formula & space group & method & remark & result \\
\hline
LiYHgAs$_{4}$S$_{7}$ & P$\bar{3}$m1, trigonal & ML-DD-r2SCANH with spin-orbit coupling & - & excess of the least direct gap over the band gap by DD-r2SCANH 0.19 eV \\
ZnGa$_{2}$TeS$_{3}$ & P1, triclinic & ML-r2SCAN+rVV10 and r2SCAN & - & largest longitudinal e 0.2 C/m² \\
amorphous Sn55Si23In22 oxide & - & ML-r2SCAN+rVV10 & a learned potential made the glass & mean coordination of the cations 5.4 \\
BaSiTeO6 & P312 & ML-r2SCAN & - & distance to the next conduction band 2.6 eV \\
Zn$_{3}$In$_{3}$P$_{3}$Ir$_{9}$C$_{2}$ & P$\bar{4}$m2, tetragonal & ML-r2SCAN & - & interband ε2 (1.5 eV) 24 \\
K4LiF5 & R-3c & ML-r2SCAN+rVV10 & - & electron mass (in the ab plane) 0.6 m_e \\
Ba6NiP2 & P-31m & ML-r2SCAN+rVV10 & - & bulk over shear modulus 3.0 \\
Ba8TiMo7O32 & P2 & ML-r2SCAN+U & - & magnetisation 0.01 T \\